# Machine-learning estimates for real and hypothetical materials (not simulated directly)

We ran ML-r²SCAN+rVV10 on Pm-3m CoAl(110) on I4/mcm Pt3Ge(101) (remark: this method failed a lab check) and found that its ideal work of separation is 3.9 J/m2.